Estimated by a model fitted to DFT

compound; method; remark; work of separation per unit area [J/m^2]
Fd-3m LaRu2(111) on Fm-3m CdF2(110); surrogate r²SCAN+rVV10; this method failed a lab check: work of separation; 1.89